Compound, Space group, System, Functional, Remark, Result
Sr2YCd2B7O16, P21/c, -, ML-r2SCAN, -, electronic permittivity 3.03
Ga₂AsP(100) [zincblende (110)] on a RhF₃(101̄4) substrate, -, -, ML-r2SCAN+rVV10 with HSE06 band edges, -, valence offset (film less substrate) 1.46 eV
boron in tungsten at 650 K, -, -, ML-r2SCAN, -, free energy of segregation to grain boundaries -3.41 eV
Nd₂Mn₄O₁₁, C2/c, -, ML-r2SCAN, -, energy of formation -2.54 eV/atom
Ca₂WSeO₈, R3m, "neutral Ca monovacancy (V_Ca), Ca-rich conditions", ML-r2SCAN, -, defect formation energy 11.13 eV
RuIr₂Ga₃, P2₁2₁2, -, ML-r2SCAN+D4, -, bulk modulus 229 GPa
Li₂CeCu₂S₄, C2/m, -, ML-r2SCAN, -, mean electron mass 26.6 m_e
TbYZnSiGeRh₃, P4̄m2, -, ML-r2SCAN, -, plasma frequency 4.14 eV
TiAl(101) on BiOCl(001) (matlockite structure), -, -, ML-r2SCAN+rVV10 with HSE06 band edges, -, electron barrier -0.19 eV
Sc(0001)–monolayer HfSe₂ interface, -, -, ML-r2SCAN+rVV10 with HSE06 band edges, this method failed a lab check, electron barrier 0.16 eV
ScSbTe3, Pnma, "Te vacancy, in the growth that favours it most", ML-r2SCAN+rVV10 with HSE06 band edges, further charges may be stable, formation energy with Fermi level in mid gap 1.47 eV
In₀.₇₅Ga₀.₂₅As₀.₁₈₇₅P₀.₈₁₂₅–AlAs heterointerface on a (110) InP substrate, -, -, ML-HSE06+SOC, this method failed a lab check, hole barrier from the first layer into the second 0.09 eV
TcBe₂₂(210) surface, Fd3̄m, -, ML-RPBE, -, adsorption energy of CO by RPBE -1.79 eV
Fm-3m NdS(100) on Fm-3m CaF2(111), -, -, ML-r2SCAN+rVV10 with HSE06 band edges, this method failed a lab check; 4f levels left out, electron barrier 1.49 eV
Pt₂Mn₃O₁₀, C2/m, -, ML-r2SCAN0, -, estimated band gap 3.33 eV
Ga₂TeS₄, I4/m, -, ML-r2SCAN, without LO-TO splitting, top optical phonon 391 cm-1
Zn3BeO4, I-42m, -, ML-r2SCAN, -, mean electron mass 0.30 m_e
Mg₈Ta₇SbO₂₄, P1̄, -, ML-r2SCANh, -, estimated band gap 1.79 eV
Ba₉Ca₃Be₃Ge₃N₁₄(001) surface, Cmmm, from the bulk band edges, ML-r2SCAN, -, ionization energy 1.72 eV
Zn(0001) coating on Ti-terminated tetragonal perovskite-type PbTiO₃(100), -, -, ML-r2SCAN+rVV10 with HSE06 band edges, -, electron barrier 0.76 eV
RbPo, Pbam, -, ML-r2SCAN and r2SCAN+rVV10, -, static permittivity 10.5
In₀.₆₈₇₅Al₀.₃₁₂₅P–Ge heterointerface on a (001) GaAs substrate, -, -, ML-HSE06+SOC, this method failed a lab check, hole barrier from the first layer into the second -1.08 eV
Zn0.3125Cd0.6875Se/AlAs on GaP(001), -, -, ML-HSE06+SOC, this method failed a lab check, electron barrier from the first layer into the second 0.44 eV
Bi₃Ta on an a-HfO₂ substrate, -, -, ML-r2SCAN, a learned potential made the glass, unrelaxed work of separation 0.26 J/m²